Ag5Cl16Gd18U in R3m was studied in ML-r²SCAN+rVV10, where its imaginary part of the interband dielectric function at 0.5 eV equals 29. F6ILuTi in P63/mmc was studied in ML-DD-r²SCANH with spin-orbit coupling, where its DD-r2SCANH minimum direct gap minus fundamental gap equals 0.00 eV.